Properties predicted by machine learning (not calculations):

Calculations on Rh2Ag2CoFeCa4 [P4/mmm, #123] with ML-r2SCAN yield a bulk modulus of 61 GPa.

With ML-r²SCAN with hybrid band edges, we obtain for amorphous Er0.6Hf0.4O1.46N0.16 on gallium nitride (remark: a learned potential made the glass; this method failed a lab check; 4f levels left out) an electron barrier of 1.53 eV.

Calculations on Al2Ni4TiSc [P4/mmm, #123] with ML-r2SCAN yield a formation energy of -0.61 eV per atom.

Calculations on Pb4P6N12S [I-43m, #217] with ML-HSE06 yield an electronic permittivity of 5.30.

With ML-r²SCAN with HSE06 band edges, we obtain for molybdenum-site manganese in MoErO4F [P2_1/c, #14] (remark: further charges may be stable; 4f levels left out) a transition level above valence band (+1/0) of 1.48 eV.

Calculations on hafnium-site niobium in HfCa2O4 [Pbam, #55] with ML-r²SCAN with HSE06 band edges (remark: further charges may be stable) yield a transition level above valence band (+1/0) of 3.73 eV.

Calculations on Sr vacancy in Sr3SnO [Pm-3m] with ML-HSE06 (remark: further charges may be stable) yield a transition level above valence band (0/-1) of 0.00 eV.

Calculations on a Cr3Ge/germanium(110) Schottky contact with ML-r²SCAN with HSE06 band edges (remark: this method failed a lab check) yield an electron barrier of 0.56 eV.

Calculations on a (10-10) slab of AgK3P2O6F2 [P-3m1, #164] (from the bulk band edges) with ML-r2SCAN yield an ionization energy of 4.55 eV.

Calculations on monolayer PdSe2 on Mo(110) with ML-r²SCAN+rVV10 yield a unrelaxed work of separation of 4.63 J/m².

Calculations on GaZnAuLi3As3 [P1, #1] with ML-r2SCAN yield an electronic permittivity of 14.2.

With ML-r²SCAN with HSE06 band edges, we obtain for calcium-site lithium in Ca2NF [Fd-3m, #227] (remark: further charges may be stable) a transition level above valence band (0/-1) of 0.85 eV.

Calculations on amorphous In62Zr20Hf18 oxide with ML-r²SCAN with HSE06's shift (remark: a learned potential made the glass; this method failed a lab check) yield an estimated Tauc gap of 3.27 eV.

With ML-r2SCAN, we obtain for the Ga–As antisite pair in GaCa3As3 [Pnma, #62] (charge: 0) an energy to exchange two nearby atoms of 2.28 eV.

Calculations on the tetragonal copper gallium sulfide (110)/orthorhombic scandium aluminate (100) interface, fit 2 with ML-r²SCAN+rVV10 with HSE06 band edges yield a valence offset (film less substrate) of 3.05 eV.

With ML-r2SCAN, we obtain for CdSb2Se2S2 [Pnma, #62] (remark: without LO-TO splitting) a highest zone-center phonon of 310 cm⁻¹.

Calculations on Sr on Bi's site in SrBi6O4(VO4)4 [P-1] (in the growth that favours it most) with ML-r²SCAN with HSE06 band edges (remark: further charges may be stable) yield a formation energy with Fermi level in mid gap of 0.34 eV.

Calculations on Bi12Ni4Ca [Im-3, #204] with ML-r²SCAN+rVV10 yield an estimated band gap of 0.00 eV.

Calculations on the trigonal magnesium bromide (0001)/trigonal silica(10-10) interface, fit 2 with ML-r²SCAN+rVV10 with HSE06 band edges yield a valence offset (film less substrate) of 1.83 eV.

Calculations on Mn2SnLa4 [Imma] with ML-r²SCAN+rVV10 yield a formation energy of -0.26 eV per atom.

Calculations on In vacancy in Ba3InSb3 [Cmce] (in the growth that favours it most) with ML-r²SCAN with HSE06 band edges (remark: further charges may be stable) yield a formation energy with Fermi level in mid gap of 1.39 eV.

With ML-r²SCAN+rVV10 with HSE06 band edges, we obtain for Fm-3m SrF2(111) on Fd-3m C(100) a valence offset (film less substrate) of -3.29 eV.

With ML-r²SCAN+U, we obtain for SnMn2SrO6 [R3, #146] (calculated at 300 K) an isotopically pure lattice thermal conductivity of 5.4 W/(m K).

Calculations on cubic zirconium carbide (100) on top of tetragonal Ba2ZrS4(001) with ML-r²SCAN+rVV10 (remark: this method failed a lab check) yield a work of separation of 0.70 J/m².